# Learned estimates of DFT results for possibly hypothetical materials (not simulated directly)

With ML-r²SCAN with HSE06 band edges, we obtain for the Eu/Ge (100) contact (remark: this method failed a lab check) an n-type barrier height of 0.3 eV.
Calculations on the GdB₆/AlGaN₂ (10-10) contact with ML-r²SCAN with HSE06 band edges (remark: this method failed a lab check; 4f levels left out) yield an n-type barrier height of 1.4 eV.
With ML-r²SCAN with HSE06 band edges, we obtain for NbIr3 on ZnSe(001) (remark: this method failed a lab check) an n-type barrier height of 1.4 eV.
With ML-r²SCAN with HSE06 band edges, we obtain for the Y₂C/O-terminated diamond (100) contact (remark: this method failed a lab check) an n-type barrier height of 3.9 eV.
Calculations on the ZrNi₃/GaAs (110) contact with ML-r²SCAN with HSE06 band edges (remark: this method failed a lab check) yield an n-type barrier height of 0.5 eV.
Calculations on the TaRh₃/Si (110) contact with ML-r²SCAN with HSE06 band edges (remark: this method failed a lab check) yield an n-type barrier height of 0.6 eV.
With ML-r²SCAN with HSE06 band edges, we obtain for Nb5Te4 on Si(110) (remark: this method failed a lab check) an n-type barrier height of 0.4 eV.
With ML-r²SCAN with HSE06 band edges, we obtain for Pd2Ge on O-terminated diamond(001) (remark: this method failed a lab check) an n-type barrier height of 2.9 eV.
Calculations on Pt2Ge on Si(111), with segregated Pt with ML-r²SCAN with HSE06 band edges (remark: this method failed a lab check) yield an n-type barrier height of 0.7 eV.
With ML-r²SCAN with HSE06 band edges, we obtain for the ScAl₃/c-BN (001) contact (remark: this method failed a lab check) an n-type barrier height of 2.9 eV.
Calculations on LaPd5 on InGaAs2(001) with ML-r²SCAN with HSE06 band edges (remark: this method failed a lab check) yield an n-type barrier height of -0.1 eV.
With ML-r²SCAN with HSE06 band edges, we obtain for the ZrZn/AlGaAs₂ (110) contact (remark: this method failed a lab check) an n-type barrier height of 0.7 eV.
Calculations on the YZn₁₂/4H-SiC (0001) contact with ML-r²SCAN with HSE06 band edges (remark: this method failed a lab check) yield an n-type barrier height of 1.4 eV.
Calculations on the ZrRuSi/AlGaSb₂ (110) contact with ML-r²SCAN with HSE06 band edges (remark: this method failed a lab check) yield an n-type barrier height of 0.4 eV.
Calculations on the CrB/Cd₂SeTe (001) contact with ML-r²SCAN with HSE06 band edges (remark: this method failed a lab check) yield an n-type barrier height of 0.0 eV.
With ML-r²SCAN with HSE06 band edges, we obtain for the TaPt₂/H-terminated diamond (110) contact (remark: this method failed a lab check) an n-type barrier height of 4.9 eV.
Calculations on the Hf₂Ga/O-terminated diamond (100) contact with ML-r²SCAN with HSE06 band edges (remark: this method failed a lab check) yield an n-type barrier height of 2.8 eV.
With ML-r²SCAN with HSE06 band edges, we obtain for the YIn₃/ZnTe (001) contact (remark: this method failed a lab check) an n-type barrier height of 0.7 eV.
Calculations on the Er₃Si₅/ZnO (10-10) contact with ML-r²SCAN with HSE06 band edges (remark: this method failed a lab check; 4f levels left out) yield an n-type barrier height of -0.4 eV.
With ML-r²SCAN with HSE06 band edges, we obtain for the AuSb₂/SiGe (110) contact (remark: this method failed a lab check) an n-type barrier height of 0.8 eV.
With ML-r²SCAN with HSE06 band edges, we obtain for the VNi₂Ga/GaAs (100) contact (remark: this method failed a lab check) an n-type barrier height of 0.5 eV.
Calculations on the Cu₂Sb/O-terminated diamond (100) contact with ML-r²SCAN with HSE06 band edges (remark: this method failed a lab check) yield an n-type barrier height of 3.0 eV.
Calculations on the TaB₂/AlGaAs₂ (001) contact with ML-r²SCAN with HSE06 band edges (remark: this method failed a lab check) yield an n-type barrier height of 0.8 eV.
Calculations on the Pd₂B/AlN (0001) contact with ML-r²SCAN with HSE06 band edges (remark: this method failed a lab check) yield an n-type barrier height of 2.9 eV.
Calculations on the CaGe/Ga₂AsP (001) contact with ML-r²SCAN with HSE06 band edges (remark: this method failed a lab check) yield an n-type barrier height of 0.8 eV.
With ML-r²SCAN with HSE06 band edges, we obtain for the Ta₂Ni/Si (100) contact, with In segregated at the interface (remark: this method failed a lab check) an n-type barrier height of 0.5 eV.
With ML-r²SCAN with HSE06 band edges, we obtain for the Y₂In/SiGe (100) contact (remark: this method failed a lab check) an n-type barrier height of 0.3 eV.
Calculations on VNi2Ga on Ge(110) with ML-r²SCAN with HSE06 band edges (remark: this method failed a lab check) yield an n-type barrier height of 0.5 eV.
With ML-r²SCAN with HSE06 band edges, we obtain for the Ca₅Ag₃/c-BN (001) contact (remark: this method failed a lab check) an n-type barrier height of 3.1 eV.
With ML-r²SCAN with HSE06 band edges, we obtain for the PtZn/Si (100) contact (remark: this method failed a lab check) an n-type barrier height of 0.6 eV.
With ML-r²SCAN with HSE06 band edges, we obtain for the LaZn/AlGaAs₂ (110) contact (remark: this method failed a lab check) an n-type barrier height of 0.7 eV.
With ML-r²SCAN with HSE06 band edges, we obtain for the LaIr₅/GaP (100) contact (remark: this method failed a lab check) an n-type barrier height of 1.1 eV.